{"formula": "orthorhombic CoHo2IrO8 (cobalt holmium iridium oxide)", "sg": "Cmmm", "xc": "ML-r2SCAN+U", "formation energy from the elements [eV per atom]": -2.11}
{"formula": "orthorhombic Ca2La2Ga6Co3Ni3", "sg": "Amm2", "xc": "ML-r2SCAN meta-GGA", "formation energy from the elements [eV per atom]": -0.42}
{"formula": "RhHf7O16", "sg": "P1", "xc": "ML-r2SCAN meta-GGA", "formation energy from the elements [eV per atom]": -3.38}
{"formula": "monoclinic Rb2MgHfS4 (rubidium magnesium hafnium sulfide)", "sg": "P2/c", "xc": "ML-r2SCAN+rVV10", "formation energy from the elements [eV per atom]": -1.72}
{"formula": "orthorhombic TaAl6VTe3 (tantalum aluminum vanadium telluride)", "sg": "C222", "xc": "ML-r2SCAN meta-GGA", "formation energy from the elements [eV per atom]": -0.25}
{"formula": "CaLu2ZrS6", "sg": "C2/c", "xc": "ML-r2SCAN+rVV10", "formation energy from the elements [eV per atom]": -2.19}
{"formula": "triclinic Lu3AlS6 (lutetium aluminum sulfide)", "sg": "P-1", "xc": "ML-HSE06 hybrid DFT", "formation energy from the elements [eV per atom]": -1.96}
{"formula": "Mg4TaNb3N8", "sg": "R-3m", "xc": "ML-r2SCAN meta-GGA", "formation energy from the elements [eV per atom]": -1.25}
{"formula": "cubic Ta3CrAl2C (tantalum chromium aluminum carbide)", "sg": "Fd-3m", "xc": "ML-r2SCAN meta-GGA", "formation energy from the elements [eV per atom]": -0.47}
{"formula": "hexagonal Ba2CoNiO5 (barium cobalt nickel oxide)", "sg": "P-6m2", "xc": "ML-r2SCAN+U", "formation energy from the elements [eV per atom]": -1.98}
{"formula": "orthorhombic Cr-Pd-Au compound CrPd3Au4", "sg": "Immm", "xc": "ML-r2SCAN meta-GGA", "formation energy from the elements [eV per atom]": -0.13}
{"formula": "Ti3InB", "sg": "Pm-3m", "xc": "ML-GGA-PBEsol", "formation energy from the elements [eV per atom]": -0.44}
{"formula": "hexagonal Y-Ga-Fe-Pd compound Y2GaFePd4", "sg": "P6_3/mmc", "xc": "ML-r2SCAN meta-GGA", "formation energy from the elements [eV per atom]": -0.70}
{"formula": "tetragonal Na2BaSiO4", "sg": "I-42m", "xc": "ML-r2SCAN meta-GGA", "formation energy from the elements [eV per atom]": -2.70}
{"formula": "Ta3W5Cu2", "sg": "P4mm", "xc": "ML-r2SCAN meta-GGA", "formation energy from the elements [eV per atom]": 0.01}
{"formula": "orthorhombic Nb-Ru-Mn compound Nb5RuMn6", "sg": "Cmmm", "xc": "ML-r2SCAN meta-GGA", "formation energy from the elements [eV per atom]": 0.03}